# Surrogate-model predictions for materials that may not exist

Calculations on Be2Zr3O8 (P4_332) with ML-DFT-r2SCAN yield an ε_inf of 4.12.
Calculations on Ba2CrO4 (P2_1/c) with ML-DFT-HSE06 yield an ε_inf of 3.72.
With ML-DFT-r2SCAN, we obtain for Zr3SiO8 (P-43m) a clamped-ion permittivity ε∞ computed with the r2SCAN functional of 4.70.
With ML-DFT-r2SCAN, we obtain for SmScZnCu2W2O11 (P-1) a clamped-ion permittivity ε∞ computed with the r2SCAN functional of 5.65.
Calculations on Sr2Ca2MnGePd2O12 (P3m1) with ML-DFT-HSE06 yield an ε_inf of 6.30.
Calculations on MnCuO2 (Cmce) with ML-DFT-HSE06 yield an ε_inf of 5.61.
With ML-DFT-r2SCAN, we obtain for KYSiS4 (P2_1) a clamped-ion permittivity ε∞ computed with the r2SCAN functional of 4.26.
Calculations on Cu2AlInTe4 (Cm) with ML-DFT-r2SCAN yield a clamped-ion permittivity ε∞ computed with the r2SCAN functional of 10.3.
With ML-DFT-HSE06, we obtain for InGa7Si8Se8 (R-3m) an ε_inf of 8.3.
Calculations on wurtz-stannite Li2CdGeO4 with ML-r2SCANh yield an ε_inf of 3.13.
With ML-DFT-HSE06, we obtain for Nd3CuGeS7 (P6_3) an ε_inf of 6.57.
Calculations on NaTlRhMo2O3(PO4)3 (Pmn2_1) with ML-DFT-HSE06 yield an ε_inf of 3.86.